Rough figures, taken from calculations and perturbed at random

Formula; Space group; System; Functional; Remark; Result
polar orthorhombic HfO2; -; La_Hf-Sr_Hf pair; approximate HSE06; the host may rearrange around La_Hf–Sr_Hf(0); location of ε(0/-1) above the valence band edge 1.58 eV
hafnon, HfSiO4; -; Y substituting for Hf paired with a single F atom replacing O at nearest-neighbour distance; approximate HSE06; the host may rearrange around F_O–Y_Hf(-2); ε(0/-2) referenced to the valence band edge 6.09 eV
Hf0.5Zr0.5O2 in hafnia's polar orthorhombic form, with Hf and Zr in alternate (001) planes; -; nearest-neighbour pair of a vacant O site and substitutional Sr on the Hf site; approximate HSE06; the host may rearrange around Sr_Hf–v_O(+2); E(+2/0) − E_VBM 0.62 eV
β-Si3N4; P63/m; vacancy on the Si site next to an O interstitial; approximate HSE06; "v_Si–O_i(0) can rearrange into a lower defect; v_Si–O_i(-1) can rearrange into a lower defect; v_Si–O_i can rearrange into a lower defect"; 0/-1 thermodynamic level (from VBM) 1.64 eV
3C-SiC; -; complex of an O atom occupying a C site and a H atom at an interstitial site; approximate HSE06; -; +3/+1 level, VBM-referenced 0.49 eV
orthorhombic Si2N2O; -; B on the Si sublattice next to substitutional P on the Si site; approximate HSE06; -; ε(0/-2) above the valence band maximum 5.42 eV
monoclinic ZrO2; P21/c; interstitial O beside a Cl_O substitution; approximate HSE06; "Cl_O–O_i(+5) has rearranged away from the named sites; the host may rearrange around Cl_O–O_i(+5); Cl_O–O_i(+5) may not be converged; Cl_O–O_i(+3) has rearranged away from the named sites"; transition level above valence band (+5/+3) 0.82 eV
cubic BAs; F-43m; Si_As-H_i complex; approximate HSE06; -; 0/-2 charge-state transition energy above the VBM 1.86 eV
ZB GaAs; -; O_As substitutional defect immediately neighbouring Si on the As sublattice; approximate HSE06; the host may rearrange around O_As–Si_As(-2); 0/-2 ionization level above the VBM 1.03 eV
diamond; -; oxygen substituting for carbon paired with tin at a carbon site; approximate HSE06; -; energy of the 0/-1 transition above the valence band top 3.54 eV
wurtzite AlN; -; Sc on the Al sublattice and the Mg-on-Al substitution on neighbouring sites; approximate HSE06; -; ε(0/-1) referenced to the valence band edge 1.2 eV
α-quartz SiO2; P3221; F atom at an interstitial site; approximate HSE06; "F_i(+1) can rearrange into a lower defect; F_i can rearrange into a lower defect"; ε(+1/0) above the valence band maximum 0.84 eV